However they are worded, all statements below give machine-learned estimates of the named method's results, not calculations or measurements. Some random noise has been added.

System: a Ta–W defect pair (Ta_i–W_Si) in zinc-blende SiGe (atomically ordered alloy); functional: surrogate HSE06; pairing energy (energy released on pairing) for neutral defects: 2.41 eV.
When substitutional molybdenum adjacent to substitutional tungsten in Ge is treated with surrogate HSE06, the association energy (neutral defects, positive = bound) is about 1.8 eV.
Note that the surrogate HSE06 pair binding energy for neutral defects (positive means attraction) for a fluorine–cobalt defect pair (F$_\text{Sb}$–Co$_\text{i}$) in GaSb is 2.0 eV.
Evaluating the binding energy (neutral pair from neutral constituents, positive = bound) for a pair made of substitutional Cd on the B site and substitutional O on the As site in zinc-blende BAs with surrogate HSE06 gives about 3.2 eV.
In the case of tungsten at the gallium position next to molybdenum in an interstitial position (W_Ga–Mo_i) in zincblende GaAs (#216), the binding energy (energy cost of separating the pair) for neutral pair from neutral constituents from surrogate HSE06 is 1.66 eV.
Estimated binding energy Eb for neutral pair from neutral constituents (positive means attraction) for a Bi–vacancy defect pair (Bi_Si–V_Si) in zinc-blende SiGe (ordered alloy) (surrogate HSE06): about 2.3 eV.
Estimated solute segregation energy (energy with the dopant at its preferred interface site less that with it in the semiconductor) for one Li atom in an interstitial position located at the Si(001)/LaB6 boundary (remark: an idealized interface) (surrogate r2SCAN): about -0.6 eV.
Surrogate HSE06 | La substituting for W immediately neighbouring the In_W substitutional defect in 1L WS2 | binding energy (separated minus paired, all defects neutral) | about 1.01 eV
The table lists the surrogate r2SCAN dopant segregation energy (positive if the dopant prefers the semiconductor interior to every interface site) for an interface between Mg (hcp) and Ge(001) containing the Si-on-Ge substitution (remark: an idealized interface) as -0.1 eV.
For reference, the surrogate HSE06 binding energy (positive if they attract) (between neutral defects) for interstitial Hf next to interstitial S in CuAu-I ordered InGaAs2 (P-4m2, an ordered alloy) is about 1.0 eV.
In this work, the work of separation for Ga-terminated Ti2GaC(0001) (211 MAX type) coated with Ru(0001), with S at 2/3 monolayer coverage at the boundary (remark: not checked against measurements) at the surrogate r2SCAN level is about 0.9 J/m2.
Density functional theory with surrogate HSE06 puts the pair binding energy (neutral pair from neutral constituents, energy cost of separating the pair) for the Au–Sr complex (Au_{i}–Sr_{In}) in CuAu-I ordered In0.5Ga0.5As (No. 115, ordered mixed crystal) at 1.4 eV.
Question: For a defect pair of the vanadium interstitial and the iron interstitial in zinc telluride, what is the complex binding energy (neutral defects, isolated defects minus complex) in surrogate HSE06? Answer: 2.7 eV.
For reference, the surrogate HSE06 pair binding energy for neutral pair from neutral constituents (positive = bound) for Bi on As's site next to Sc on Al's site in zinc-blende AlAs (F-43m) is 0.12 eV.
The short answer is that the surrogate HSE06 binding energy (positive if bound) for neutral pair from neutral constituents for a complex of a Sb-for-O substitution and Fe at an interstitial site (Sb_O–Fe_i) in α-stannous oxide is 0.56 eV.
Our surrogate r2SCAN estimate of the segregation energy per dopant atom for substitutional Zn at the Ge(001) face beneath a layer of YSi (remark: an idealized interface) is -1.3 eV.
